Machine-learning estimates, not calculations

When the (Hf_In + Fe_Zn) complex in IGZO (InGaZnO4) (space group #10) (ordered alloy structure) is calculated with ML-predicted HSE06 hybrid DFT, the binding energy for n-type limit, EF = Ec (energy cost of separating the pair) is 0.15 eV.